Machine-learned estimates follow: all values approximate what the named method would give, and none is a calculation or measurement. Some random noise has been added.

We report the estimated r2SCAN+rVV10 film-substrate work of separation (including relaxation, with the impurity remaining on the surface where it is more stable) for Mo(110) on SiO2(100) (rutile structure) with N impurities at 1.2e15 cm⁻² trapped beneath the film (remark: this method failed a lab check: a work of adhesion's change between two substrates) as 1.1 J/m2.
Estimated HSE06 predicts the total association energy (energy released when the vacancy and all dopants come together, all species neutral) for a vacancy with one Be and three Zn on neighbouring lattice sites in Si (Fd-3m) to be about 6.88 eV.
For a system consisting of the Al3Sc(111)/FeB-type TiSi(001) interface after the addition of 9.9 atoms/nm² of N (remark: not checked against measurements), the estimated r2SCAN relaxed interfacial work of separation is 1.4 J/m².
The relaxed separation work (lower of the values for leaving the impurity on the film or on the substrate) that estimated r2SCAN assigns to the Rh(111)-on-rhombohedral perovskite-type LaAlO3(10-14) interface carrying C at an areal density of 4.1 nm^-2 (remark: not checked against measurements) is 1.14 J/m².
For the Ni2Si/Ge(110) interface with an extra Zr atom between lattice sites (remark: an idealized interface), the estimated r2SCAN interface segregation energy (lowest-energy interface site minus semiconductor bulk site) is -2.6 eV.
Here the association energy (energy released on pairing, with all species neutral) for wurtzite ZnO with the S_i defect sitting right next to Te on the O sublattice is given by estimated HSE06 as -0.2 eV.
The film-substrate work of separation (including relaxation, with the impurity remaining on the surface where it is more stable) that estimated r2SCAN assigns to an overlayer of Co(0001) on rock salt-type TiN(110) with 4.8e14 atoms/cm² of P at the buried interface (remark: not checked against measurements) is 2.9 J/m².
System: the V (bcc)/Si(110) heterointerface hosting a single Ta interstitial (remark: an idealized interface); functional: estimated r2SCAN; segregation energy per dopant atom: -2.7 eV.
